orthorhombic CdMgSe₂ (Pna2₁, no. 33), Cd on the Se site (Cd_Se)
functional: ML-r²SCAN with HSE06 band edges
remark: further charges may be stable
(+1/0) CTL above the VBM: 1.9 eV